# Estimates from a network trained on simulations (not calculations)

We ran ML-DFT-r2SCAN on La2Ru5GeB2 [P-43m] and found that its plasma energy is 3.31 eV.
We ran ML-DFT-r2SCAN on TaIn3W2 [Cmmm] and found that its plasma energy is 3.74 eV.
We ran ML-DFT-r2SCAN on NaCa3Y7BPt3 [I-4m2] and found that its plasma energy is 1.70 eV.
We ran ML-DFT-r2SCAN on PdPt3Pb4 [P6_3/mmc] and found that its plasma energy is 5.43 eV.
We ran ML-DFT-r2SCAN on Zr6TiPd5 [Cmmm] and found that its plasma energy is 3.49 eV.
We ran ML-DFT-r2SCAN on Ca2Si2Ag3Pt2 [Cm] and found that its plasma energy is 4.14 eV.
We ran ML-DFT-r2SCAN on La2SrNi2 [P4/mbm] and found that its plasma energy is 2.61 eV.
We ran ML-DFT-r2SCAN on In5Sb2Te3P [P-4m2] and found that its plasma energy is 0.80 eV.
We ran ML-DFT-r2SCAN on NbGaBAu [Pmma] and found that its plasma energy is 3.89 eV.
When LuPdHf [Pnma] is calculated with ML-DFT-r2SCAN, the plasma energy is 2.62 eV.
We ran ML-DFT-r2SCAN on Mg16Sc9In3 [P3m1] and found that its plasma energy is 2.22 eV.
When K2YbLuS2O2 [R3m] is calculated with an ML model of the bands' velocities (r2SCAN, with PBEsol's spin-orbit correction), the Drude plasma frequency calculated with r2SCAN is 0.66 eV.
We ran ML-DFT-r2SCAN on ScCo4P2 [P4_2/mnm] and found that its plasma energy is 2.58 eV.
When Al3Tc8Os9Rh4 [Pm] is calculated with ML-DFT-r2SCAN, the plasma energy is 3.81 eV.
We ran ML-DFT-r2SCAN on Y3RhZn2In3 [P-62m] and found that its plasma energy is 3.45 eV.
When Sr2La3Ag10Ir5 [I4/mmm] is calculated with ML-DFT-r2SCAN, the plasma energy is 3.00 eV.
When NiPtPd2 [C2/m] is calculated with ML-DFT-r2SCAN, the plasma energy is 5.80 eV.
We ran ML-DFT-r2SCAN on CsIr2B2 [I4/mmm] and found that its plasma energy is 3.38 eV.
When HfNb3InSbRu5 [R-3m] is calculated with ML-DFT-r2SCAN, the plasma energy is 2.75 eV.
We ran ML-DFT-r2SCAN on UPt2Al3 [P6/mmm] and found that its plasma energy is 3.72 eV.
We ran ML-DFT-r2SCAN on SrAu2Si2 [I4/mmm] and found that its plasma energy is 5.84 eV.
We ran ML-DFT-r2SCAN on Nb2RhPd6 [C2/m] and found that its plasma energy is 3.27 eV.
When TiGa5Si2B [P4/mmm] is calculated with ML-DFT-r2SCAN, the plasma energy is 5.39 eV.
We ran ML-r2SCAN+rVV10 on La5ZrBi8As [C2/m] and found that its plasma energy is 3.23 eV.